Estimates, from a fitted model

Columns: ML-estimated fundamental gap [eV]; ML-estimated shear modulus μ [GPa]; ML-estimated bulk modulus [GPa]
LaNaV2O5, 0.97, 68, 130
CsPb1.85Te0.15Cl5, 3.85, 8.2, 16.0
Cd0.6Ca1.4FeP3H4O13, 2.84, 38.7, 80
CuIn0.72Ga0.28Se2, 1.14, 23.8, 59
Sr2Ni0.53Zn0.47TeS6, 1.75, 20.4, 41.3
CaMnS3, 1.47, 29.4, 58
CdS0.05Se0.95, 1.74, 15.8, 54
Na2SrSn0.92Ge0.08S4, 3.19, 16.0, 30.4
Te0.8S0.2O3, 3.03, 57, 64
Cs0.8K0.2SmO2, 4.56, 41.1, 79
SnCu(PS3)2, 1.90, 15.2, 28.2
F14NPRb4S2, 4.94, 6.4, 14.1
Zn0.99Co0.01Se, 2.72, 28.1, 64
PbSe1.98O0.02, 0.61, 19.6, 55
Gd0.4Dy0.6V2BiO8, 2.73, 39.3, 110
P212121 Cs2SrSn3Te8, 1.05, 7.9, 13.6
Bi2SO6, 3.32, 38.2, 80
orthorhombic CsScSe2 (Pbca), 2.29, 20.0, 34.5
monoclinic ZrAs2F14 (P21/c), 7.51, 9.0, 12.7
FeGeN2, 1.58, 91, 184
Pr3Zr2O8I, 4.14, 55, 113
trigonal CaMg1.33Zn0.67N2 (P-3m1), 2.75, 76, 108
Ba0.7Eu0.3AgGeAuS4, 2.11, 16.6, 42.2
Cs4HZn0.8Hg0.2C0.5Se4, 2.52, 7.0, 16.2